Estimated by a model fitted to DFT

zincblende zinc sulfide (F-43m, No. 216), Cr-Al pair (Cr_i–Al_Zn) by estimated hybrid DFT (HSE06) -> E_b ((Al_Zn–Cr_i)⁺ formed from Al_Zn⁺ + Cr_i⁰, energy released on pairing) 0.23 eV
monoclinic hafnium oxide, Zr-Cd pair (Zr_Hf–Cd_Hf) by ML-predicted hybrid DFT (HSE06) -> E_b ((Cd_Hf–Zr_Hf)⁰ formed from Cd_Hf⁰ + Zr_Hf⁰, energy released on pairing) 0.07 eV
rutile SnO2 (P42/mnm), Al on Sn's site next to Zr on Sn's site by ML-estimated hybrid DFT (HSE06) -> E_b ((Al_Sn–Zr_Sn)⁻ formed from Al_Sn⁻ + Zr_Sn⁰, energy released on pairing) 0.07 eV
rhombohedral yttrium oxyfluoride, Sn_i diffusion, net charge +4 by surrogate DFT (r2SCAN) -> migration barrier 2.73 eV
MgO (magnesium oxide) (Fm-3m, No. 225), vacancy-S pair (V_Mg–S_O) by estimated hybrid DFT (HSE06) -> E_b ((S_O–V_Mg)²⁻ formed from S_O⁰ + V_Mg²⁻, energy released on pairing) 0.9 eV
anatase (titanium dioxide), N-Li pair (N_O–Li_Ti) by estimated hybrid DFT (HSE06) -> E_b ((Li_Ti–N_O)²⁺ formed from Li_Ti³⁻ + N_O⁵⁺, energy released on pairing) 2.7 eV
ZB gallium arsenide, N-P pair (N_i–P_Ga) by ML-estimated hybrid DFT (HSE06) -> E_b (Fermi level at the valence band maximum, energy released on pairing) 0.53 eV
sapphire (alumina), Be-Zn pair (Be_i–Zn_Al) by ML-predicted hybrid DFT (HSE06) (remark: shallow levels aren't counted) -> transition level (+/-) above E_v 6.37 eV
orthorhombic yttrium fluoride, Au_i diffusion, singly positive by estimated hybrid DFT (HSE06) -> migration barrier 1.24 eV
bixbyite In2O3 (Ia-3), Hf on In's site next to a vacancy of O by estimated hybrid DFT (HSE06) -> E_b (neutral pair from neutral constituents, energy released on pairing) -0.56 eV
4H-silicon carbide, O-Ag pair (O_i–Ag_C) by estimated hybrid DFT (HSE06) (remark: shallow levels aren't counted) -> acceptor level (0/-) above E_v 1.54 eV
cubic diamond (carbon), N-B pair (N_i–B_C) by surrogate hybrid DFT (HSE06) -> E_b (Fermi level in the middle of the gap, energy released on pairing) 0.69 eV
hafnon (hafnium silicate), Cu-Y pair (Cu_i–Y_Si) by ML-hybrid DFT (HSE06) (remark: shallow levels aren't counted) -> transition level (0/2-) above E_v 6.07 eV
diamond cubic Si (Fd-3m), Li on Si's site next to N on Si's site by estimated hybrid DFT (HSE06) -> E_b (neutral pair from neutral constituents, energy released on pairing) 2.39 eV
zincblende indium phosphide (F-43m, No. 216), N-Hf pair (N_P–Hf_In) by estimated hybrid DFT (HSE06) -> E_b (Fermi level in the middle of the gap, energy released on pairing) 0.05 eV
Si2N2O (disilicon dinitride oxide) (Cmc2_1, No. 36), Li-Cd pair (Li_i–Cd_Si) by ML-hybrid DFT (HSE06) (remark: shallow levels aren't counted) -> transition level (-/3-) below E_c 0.26 eV
wurtzite gallium nitride (P6_3mc, No. 186), O-Hf pair (O_N–Hf_Ga) by ML-hybrid DFT (HSE06) -> E_b (Fermi level at the valence band maximum, energy released on pairing) -0.52 eV
zircon-type ZrSiO4, Cu_i diffusion, net charge 0 by surrogate DFT (r2SCAN) -> migration barrier 0.17 eV
CaF2 (Fm-3m), Sb migration by the interstitial mechanism, fluorite-type, charge +3 by estimated DFT (r2SCAN) -> migration barrier 1.94 eV
beta-gallium oxide, Co-Zn pair (Co_i–Zn_Ga) by ML-predicted hybrid DFT (HSE06) -> E_b ((Zn_Ga–Co_i)⁺ formed from Zn_Ga⁻ + Co_i²⁺, energy released on pairing) 1.2 eV
wurtzite aluminum nitride, P-Ga pair (P_Al–Ga_Al) by ML-hybrid DFT (HSE06) (remark: shallow levels aren't counted) -> transition level (0/2-) above E_v 4.93 eV
cubic Y2O3 (Ia-3), Se on O's site next to Sn on Y's site by ML-hybrid DFT (HSE06) -> E_b (neutral pair from neutral constituents, energy released on pairing) 0.91 eV
zincblende cadmium telluride, Na-I pair (Na_Cd–I_Te) by ML-hybrid DFT (HSE06) -> E_b (neutral pair from neutral constituents, energy released on pairing) 2.13 eV
bulk 2H-tungsten disulfide, Mo_i diffusion, net charge 0 by surrogate hybrid DFT (HSE06) -> migration barrier 1.5 eV